# Predictions of a model fitted to DFT

According to ML-r2SCAN+U+rVV10, K5VMoBr8Cl4 [I4/mmm] has an electron effective mass of 6 m₀.
According to ML-HSE06, substitutional Gd on the Mg site (Gd_Mg) in MgSiP2 [Pna21, no. 33] (remark: further charges may be stable; 4f levels left out) has an ε(0/+) − E_v of 2.2 eV.